Values estimated by a neural network for possibly hypothetical materials

Formula  Space group  Theory  Remark  ω_max(Γ) [cm-1]
Rb2HgSnTe4  I-42m  ML-r2SCAN+rVV10  without LO-TO splitting  188